Estimated by a model fitted to DFT

## polar orthorhombic HfO2, substitutional Si on the O sublattice paired with Te at an O site
ML-HSE06 results
neutral complex dissociation energy: 1.6 eV

## 3C-SiC (F-43m), nearest-neighbor pair of substitutional Te on the C sublattice and B substituting for C
estimated HSE06 results
charge-conserving binding energy for B_C(-1) + Te_C(+2) → B_C–Te_C(+1): 1.06 eV